amorphous Mg66La17Fe17 oxide by an ML model of a learned potential → density 4.0 g cm⁻³
a-As52Sb22Se26 by an ML model of a learned potential → density 5.0 g cm⁻³
a-Sb27Se49S24 by an ML model of a learned potential → density 4.6 g cm⁻³
a-Si0.63Ta0.24Y0.13O1.419N0.424 by an ML model of a learned potential → density 4.2 g cm⁻³
a-Si0.79Al0.13Sr0.08O1.396N0.306 by an ML model of a learned potential → density 2.6 g cm⁻³
a-Si0.97Al0.03O1.186N0.533 by an ML model of a learned potential → density 2.5 g cm⁻³
amorphous Si44Y38Ta18 oxide by an ML model of a learned potential → density 4.5 g cm⁻³
amorphous As48La33Ta19 oxynitride with 29% N by an ML model of a learned potential → density 5.8 g cm⁻³
a-Ge15Si29Se56 by an ML model of a learned potential → density 3.5 g cm⁻³
amorphous Y42Te34Ta24 oxynitride with 17% N by an ML model of a learned potential → density 5.8 g cm⁻³
a-Si0.59Al0.28Y0.13O0.974N0.548 by an ML model of a learned potential → density 3.1 g cm⁻³
a-Si0.75Ta0.17Y0.08O1.538N0.338 by an ML model of a learned potential → density 3.5 g cm⁻³